# Machine-learning estimates for materials that may not exist

The cobalt–copper anti-site defect pair in Co1 Cu1 Te6 [R-3, #148] (charge: 0) was studied in ML-r²SCAN+rVV10, where its energy required to interchange two atoms on nearby lattice sites equals 0.50 eV.

Within ML-r2SCAN, the gold–palladium anti-site defect pair in Au3 Ca1 Pd2 [Cmmm, #65] (charge: 0) is found to have an energy required to interchange two atoms on nearby lattice sites of 0.13 eV.

Within ML-r2SCAN, the phosphorus–sulfur anti-site defect pair in P1 Rh1 S1 [P213, #198] (charge: 0) is found to have an energy required to interchange two atoms on nearby lattice sites of 0.48 eV.

Within ML-r2SCAN, the boron–palladium anti-site defect pair in B3 Pd4 [C2/c, #15] (charge: 0) is found to have an energy required to interchange two atoms on nearby lattice sites of 3.34 eV.

The gallium–carbon anti-site defect pair in C1 Ga1 Nb2 [P63/mmc, #194] (charge: 0) was studied in ML-r2SCAN, where its energy required to interchange two atoms on nearby lattice sites equals 3.98 eV.

The sulfur–selenium anti-site defect pair in ordered CdSe0.2S0.8 [R3m, #160] (charge: 0) was studied in ML-r2SCAN, where its energy required to interchange two atoms on nearby lattice sites equals -0.11 eV.

The lanthanum–silver anti-site defect pair in Ag4 C3 Ca3 La4 [I4/mmm, #139] (charge: 0) was studied in ML-r2SCAN, where its energy required to interchange two atoms on nearby lattice sites equals 2.00 eV.

Within ML-r²SCAN+U, the phosphorus–chromium anti-site defect pair in Cr1 O15 P5 [P21/m, #11] (charge: 0) is found to have an energy required to interchange two atoms on nearby lattice sites of 2.19 eV.

The silver–antimony anti-site defect pair in Ag3 Sb1 [I-4, #82] (charge: 0) was studied in ML-r2SCAN, where its energy required to interchange two atoms on nearby lattice sites equals 0.99 eV.

Within ML-r2SCAN, the niobium–tin anti-site defect pair in Nb16 Sn7 Zr6 [Fm-3m, #225] (charge: 0) is found to have an energy required to interchange two atoms on nearby lattice sites of 0.90 eV.

Ru and Y on each other's sites in Y3RuN [Pm-3m] (charge: 0) was studied in ML-r2SCAN, where its energy required to interchange two atoms on nearby lattice sites equals 4.57 eV.

Within ML-r²SCAN+rVV10, the fluorine–nitrogen anti-site defect pair in F1 La6 N1 Sn2 [Fm-3m, #225] (charge: 0) is found to have an energy required to interchange two atoms on nearby lattice sites of 0.81 eV.

Within ML-r2SCAN, the tin–hafnium anti-site defect pair in Hf3 Sn1 [P42/n, #86] (charge: 0) is found to have an energy required to interchange two atoms on nearby lattice sites of 2.02 eV.

Within ML-r²SCAN+rVV10, the fluorine–oxygen anti-site defect pair in F2 I2 O6 Sn1 [P21, #4] (charge: 0) is found to have an energy required to interchange two atoms on nearby lattice sites of 1.50 eV.

The tin–nickel anti-site defect pair in Ni7 Sn3 Sr1 Zn2 [P4/mmm, #123] (charge: 0) was studied in ML-r2SCAN, where its energy required to interchange two atoms on nearby lattice sites equals 1.46 eV.

Within ML-r2SCAN, the magnesium–calcium anti-site defect pair in Ca7 Mg1 S8 [F-43m, #216] (charge: 0) is found to have an energy required to interchange two atoms on nearby lattice sites of -0.03 eV.